Surrogate-model predictions

Within ML-predicted HSE06, Re at a site normally held by Ga next to Ge substituting for Ga in wurtzite GaN (P63mc) is found to have a complex binding energy for total charge +1 of 0.04 eV. Within ML-predicted HSE06, a complex of a single P atom replacing Si and an interstitial Co atom at nearest-neighbour separation in diamond cubic Si (Fd-3m) is found to have a pair binding energy at total charge 0 of 0.24 eV. C at a site normally held by Hf and substitutional Nb on the Hf site on neighbouring sites in monoclinic HfO2 was studied in ML-HSE06, where its fixed-charge binding energy (q = +3) equals 0.19 eV. A complex of the V_O defect and a vacancy left by a missing Zr atom at nearest-neighbour separation in monoclinic ZrO2 was studied in ML-predicted HSE06, where its binding energy at E_F = mid-gap equals 3.08 eV.